Surrogate-model predictions

At the estimated HSE06 level, the nearest-neighbour configuration of one Te atom in place of a host O atom and one Mg atom in place of a host In atom in bixbyite In2O3 in Ia-3 shows a binding energy at E_F = the host's own trapped hole's level of 2.64 eV.

According to ML-HSE06, Sc at a site normally held by Hf in the first coordination shell of one Cu atom in an interstitial position in HfO2 in Pca21 has an equilibrium binding energy at the host's own trapped hole's level of 0.3 eV.

At the estimated HSE06 level, F occupying one O site adjacent to an interstitial Ni atom in wurtzite ZnO in P63mc shows a binding energy in the neutral charge state of 0.11 eV.

At the estimated HSE06 level, Sr on In's site next to Zn on Ga's site in InGaZnO4 in P2/m (an ordered alloy) shows a fixed-charge binding energy for Sr_In(0) + Zn_Ga(0) → Sr_In–Zn_Ga(0) of 0.23 eV.

At the estimated HSE06 level, the Mn_i defect and the Li_i defect side by side in diamond cubic Si in Fd-3m (remark: shallow levels aren't counted) shows a transition level below conduction band (+1/0) of 0.19 eV.

At the ML-HSE06 level, scandium replacing a boron atom beside substitutional gallium on the boron sublattice in h-BN in P63/mmc (remark: shallow levels aren't counted) shows a -1/-2 thermodynamic level (from VBM) of 4.95 eV.

According to estimated r2SCAN, Bi migration by the vacancy mechanism in SiC in P63mc (4H, on C's site, paired with a vacancy of C, charge -2) has an energy barrier for diffusion (excluding formation) of 4.56 eV.

At the surrogate HSE06 level, the As_P-W_In complex in ZB InP shows an association energy for As_P(0) + W_In(+1) → As_P–W_In(+1) of 0.3 eV.

According to estimated HSE06, Br on S's site next to a vacancy of Mo in molybdenite (MoS2) in P63/mmc has an energy gain upon Br_S(+1) + v_Mo(-2) → Br_S–v_Mo(-1) of 1.61 eV.

According to ML-estimated HSE06, Mo on Be's site next to interstitial Cu in alpha-BeO (remark: shallow levels aren't counted) has an energy of the +2/+1 transition above the valence band top of 4.32 eV.

At the ML-estimated HSE06 level, substitutional W on the Y site and the P_Y substitutional defect on neighbouring sites in cubic Y2O3 in Ia-3 (remark: shallow levels aren't counted) shows a transition level above valence band (-2/-3) of 5.21 eV.

According to surrogate HSE06, the Si_C-C_i pair in diamond (C) (remark: shallow levels aren't counted) has a +1/0 level, VBM-referenced of 1.18 eV.

According to ML-predicted HSE06, a nearest-neighbor pair of Si on the N site and substitutional Sc on the Ga sublattice in hexagonal GaN (remark: shallow levels aren't counted) has a (+5/+3) level measured from the valence band maximum of 0.11 eV.

According to ML-estimated HSE06, a nearest-neighbor pair of interstitial Cr and a Mg atom occupying an Al site in wurtzite AlN (remark: shallow levels aren't counted) has a E_C − ε(0/-1) of 1.08 eV.

At the ML-HSE06 level, interstitial Ga beside an O vacancy in β-Ga2O3 shows a pair binding energy (v_O(0) + Ga_i(+3) → v_O–Ga_i(+3)) of 1.1 eV.

At the ML-predicted HSE06 level, Na on Mg's site next to P on O's site in rock-salt MgO shows an energy lowering upon pairing, Na_Mg(-1) + P_O(0) → Na_Mg–P_O(-1) of 0.12 eV.

At the estimated HSE06 level, the Co_i defect immediately neighbouring a single Y atom replacing Zr in monoclinic ZrO2 shows an energy released by the reaction Y_Zr(-1) + Co_i(+2) → Y_Zr–Co_i(+1) of 0.59 eV.

According to ML-estimated HSE06, the 1NN complex of substitutional W on the Ge site with an interstitial Co atom in germanium has an energy lowering upon pairing, W_Ge(0) + Co_i(+1) → W_Ge–Co_i(+1) of 0.39 eV.

According to surrogate HSE06, the 1NN complex of the Y-on-Sn substitution with Ca substituting for Sn in rutile SnO2 in P42/mnm has an association energy for Ca_Sn(0) + Y_Sn(-1) → Ca_Sn–Y_Sn(-1) of 0.79 eV.

According to surrogate HSE06, O substituting for Ge paired with a Ge vacancy in SiGe, ordered as zinc blende (the real alloy is random) has a pair binding energy at total charge -1 of 1.7 eV.

At the ML-predicted HSE06 level, Se substituting for N in the first coordination shell of a single O interstitial in beta-Si3N4 shows a binding energy of the pair in charge state -1 of 2.01 eV.

At the ML-estimated HSE06 level, a complex of boron in place of one aluminum atom and tungsten on the aluminum site in α-Al2O3 shows a complex binding energy with E_F at the valence band's top of -0.39 eV.

At the ML-HSE06 level, Ta on the Ti sublattice paired with interstitial Sr at nearest-neighbour distance in antiferrodistortive SrTiO3 shows a binding energy (positive if they attract) (Fermi level at mid-gap) of -0.15 eV.

At the estimated HSE06 level, a complex of Ba at a Cu site and Ca replacing a Cu atom in Cu2O in Pn-3m (remark: shallow levels aren't counted) shows a transition level above valence band (+2/0) of 1.42 eV.

At the ML-predicted HSE06 level, Lu on Zn's site next to Mo on Zn's site in zinc-blende ZnS shows a binding energy, neutral complex from neutral partners of 0.76 eV.

According to ML-predicted HSE06, a vacancy on the O sublattice immediately neighbouring the Sr-on-Ti substitution in rutile TiO2 (remark: shallow levels aren't counted) has an energy of the +2/0 transition above the valence band top of 0.69 eV.

According to ML-estimated HSE06, a nearest-neighbor pair of an extra, interstitial H atom and interstitial Cu in α-quartz SiO2 has a fixed-charge binding energy for Cu_i(+1) + H_i(-1) → Cu_i–H_i(0) of 2.32 eV.

According to ML-HSE06, N on As's site next to a vacancy of Al in zinc-blende AlAs (remark: shallow levels aren't counted) has a transition level above valence band (-2/-3) of 1.43 eV.

At the ML-HSE06 level, a complex of chlorine replacing a selenium atom and zirconium replacing a zinc atom in zinc-blende ZnSe in F-43m shows a binding energy, neutral complex from neutral partners of 0.43 eV.

According to estimated HSE06, a complex of one Ge atom in place of a host Ga atom and one H atom in an interstitial position at nearest-neighbour separation in zinc-blende GaAs (remark: shallow levels aren't counted) has a +2/0 charge-state transition energy above the VBM of 0.37 eV.

According to ML-HSE06, the nearest-neighbour configuration of Te substituting for O and the P_Si substitutional defect in HfSiO4 in I41/amd (remark: shallow levels aren't counted) has a -3/-5 level relative to the VBM of 6.97 eV.